Approximate values from a learned model for materials that may not exist.

a N₁₀H₁₃O₁₁Pr(010) slab in P1̄ (from the bulk band edges) was studied in ML-HSE06 hybrid DFT (remark: 4f levels left out), where its E_vac − E_VBM equals 7.36 eV.